Machine-learning estimates, not calculations

Al5C3N(0001) (P63/mmc)/HfSiO4(100) (I41/amd) | ML-estimated r²SCAN+rVV10 | W_sep 1.1 J/m2
CuZn(110)/zabuyelite-structured Li2CO3(001) | ML-estimated r²SCAN+rVV10 (remark: this method failed a lab check: a work of adhesion's change between two substrates) | W_sep 0.4 J/m2
LaNi2(100) (Fd-3m)/NdTe(100) (Fm-3m) | ML-estimated r²SCAN+rVV10 | W_sep 1.6 J/m2
W(111) (Pm-3n)/Ti2InN(0001) (P63/mmc) | ML-estimated r²SCAN+rVV10 | W_sep 5.1 J/m2
Pm-3m YZn(100) on Pnma BeAl2O4(100) | ML-estimated r²SCAN+rVV10 (remark: this method failed a lab check: work of separation) | W_sep 2.2 J/m2
Pm-3m YPt3(100) on F-43m ZnS(110) | ML-estimated r²SCAN+rVV10 (remark: this method failed a lab check: work of separation) | W_sep 1.7 J/m2
P63mc CdS(10-10) on Fm-3m PbS(100) | ML-estimated r²SCAN+rVV10 | W_sep 0.5 J/m2
P-6m2 NbN(10-12) on I4/mmm Bi2O2Se(103) | ML-estimated r²SCAN+rVV10 (remark: this method failed a lab check: work of separation) | W_sep 2.7 J/m2
TmAu(100) (Pm-3m)/Ti2N(111) (P42/mnm) | ML-estimated r²SCAN+rVV10 | W_sep 3.3 J/m2
Ni3Sn4(20-1) (C2/m)/Nb4AlC3(0001) (P63/mmc) | ML-estimated r²SCAN+rVV10 | W_sep 3.6 J/m2
MnPt(101) (P4/mmm)/AuSn4(010) (Ccce) | ML-estimated r²SCAN+rVV10 | W_sep 1.9 J/m2
KErS2(10-14) (R-3m)/KBrO3(11-20) (R3m) | ML-estimated r²SCAN+rVV10 | W_sep 0.5 J/m2
Ir(111)/TaN-terminated TaN(0001) (ε-TaN type) | ML-estimated r²SCAN+rVV10 (remark: this method has passed no lab check, and failed one on pairs that react) | W_sep 3.1 J/m2
NdCd(100) (Pm-3m)/Cu3Au(100) (Pm-3m) | ML-estimated r²SCAN+rVV10 | W_sep 3.2 J/m2
Fe4N(111) (Pm-3m)/MnIr(110) (P4/mmm) | ML-estimated r²SCAN+rVV10 | W_sep 4.6 J/m2
NbGe2(10-11) (P6222)/TiB2(10-11) (P6/mmm) | ML-estimated r²SCAN+rVV10 | W_sep 2.7 J/m2